Machine-learning estimates, not calculations

Calculations on an AlF3(10-11)/NaN3(11-20) junction with surrogate r²SCAN+rVV10 yield a work of separation of 0.33 J/m².

With surrogate r²SCAN+rVV10, we obtain for Pm-3m ZrRu(100) on Fm-3m Cu(110) a work of separation of 3.53 J/m².

With surrogate r²SCAN+rVV10, we obtain for a RuO2(101)/GaS(0001) junction (remark: this method failed a lab check: work of separation) a work of separation of 0.31 J/m².

With surrogate r²SCAN+rVV10, we obtain for a Mg(0001)/TiRu(110) junction a work of separation of 2.82 J/m².

Calculations on a SrPd5(10-10)/Bi2GeTe4(0001) junction with surrogate r²SCAN+rVV10 (remark: this method failed a lab check: work of separation) yield a work of separation of 1.64 J/m².

With surrogate r²SCAN+rVV10, we obtain for an Ir3Ge7(100)/TbTe(100) junction a work of separation of 1.46 J/m².

Calculations on an Ag2ZnSnS4(001)/Cu2CdSnS4(001) junction with surrogate r²SCAN+rVV10 yield a work of separation of 0.98 J/m².

With surrogate r²SCAN+rVV10, we obtain for a W5Si3(110)/ZrSe2(0001) junction (remark: this method failed a lab check: work of separation) a work of separation of 1.08 J/m².

Calculations on a WC(10-10)/Rh2P(111) junction with surrogate r²SCAN+rVV10 yield a work of separation of 3.85 J/m².

With surrogate r²SCAN+rVV10, we obtain for Pnma NdGaO3(110) on Fm-3m LiBr(110) a work of separation of 0.86 J/m².

With surrogate r²SCAN+rVV10, we obtain for a VTc(110)/InGaAs2(100) [zincblende (110)] junction (remark: this method failed a lab check: work of separation) a work of separation of 2.86 J/m².

With surrogate r²SCAN+rVV10, we obtain for a MoP2(010)/BaBr2(101) junction (remark: this method failed a lab check: work of separation) a work of separation of 0.41 J/m².

With surrogate r²SCAN+rVV10, we obtain for a Bi2Te2S(0001)/BaMg2Sb2(0001) junction a work of separation of 0.38 J/m².

Calculations on a Mo(110)/SrTl(100) junction with surrogate r²SCAN+rVV10 yield a work of separation of 2.51 J/m².

With surrogate r²SCAN+rVV10, we obtain for a Bi(01-12)/TaRu(111) junction a work of separation of 2.64 J/m².

Calculations on a Sr(001) coating on CaO(110) with surrogate r²SCAN+rVV10 (remark: this method failed a lab check: a work of adhesion's change between two substrates) yield a work of separation of 1.1 J/m².